## BaPd2GaAl in P4/nmm, (1 1 1)-oriented surface
ML-RPBE results
energy of hydrogen adsorption with the revised Perdew–Burke–Ernzerhof (RPBE) functional: -0.24 eV

## La6Cu8P8O3 in C222, (1 1 2)-oriented surface
ML-RPBE results
energy of hydrogen adsorption with the revised Perdew–Burke–Ernzerhof (RPBE) functional: -0.38 eV

## Nd3Pt4Si4 in Immm, (0 0 1)-oriented surface
ML-RPBE results
energy of nitrogen adsorption with the revised Perdew–Burke–Ernzerhof (RPBE) functional: -0.94 eV

## Fe3Si (triiron silicide) in Pm-3n, (1 0 0)-oriented surface
ML-r²SCAN results
r²SCAN adsorption energy of F: -1.36 eV

## CaPt2Al3 in C2/m, (2 0 -1)-oriented surface
an ML model of the study of adsorption in HSE06 (starting from r2SCAN's structures) results
Cl adsorption energy (HSE06): -2.11 eV

## TiFeOs in Cmcm, (1 1 0)-oriented surface
ML-r²SCAN results
r²SCAN adsorption energy of F: -2.10 eV

## RhPt in Pc, (0 1 0)-oriented surface
ML-r²SCAN results
r²SCAN adsorption energy of H: -0.71 eV

## NaCoGeO4 in Pmn21, (210) surface
an ML model of the study of adsorption in HSE06+D4 (starting from r2SCAN's structures) results
HSE06-D4 adsorption energy of CO: -1.45 eV